## B2 Ni1 Rh4 [Pmmn], (1 1 0) surface
ML-r²SCAN results
ΔE_CO* (r2SCAN): -2.11 eV

## Mg2Ti9N10 [P-3m1], (11-20) surface
ML-RPBE results
E$_{ad}$ of O using RPBE: -1.98 eV

## Mo1 Ru8 Ti7 [Fm$\bar{3}$m], (1 0 0) surface
ML-RPBE results
E$_{ad}$ of Cl using RPBE: -2.14 eV

## Nb1 Pd8 [I4/mmm], (1 0 0) surface
ML-RPBE results
DFT-RPBE CO adsorption energy: -1.43 eV

## Ag2 Au5 La5 [C2/m], (4 0 $\bar{1}$) surface
ML-RPBE results
E$_{ad}$ of Cl using RPBE: -2.52 eV

## Ge2 In7 La48 Si14 Tl1 [C2/m], (0 0 1) surface
ML-RPBE results
E$_{ad}$ of N using RPBE: -1.91 eV

## Ge3 Rh6 Sb1 [C2], (1 0 0) surface
ML-RPBE results
DFT-RPBE HCOO adsorption energy: -0.81 eV

## DyIr4Si [Cmmm], (100) surface
ML-RPBE results
E$_{ad}$ of C using RPBE: 1.44 eV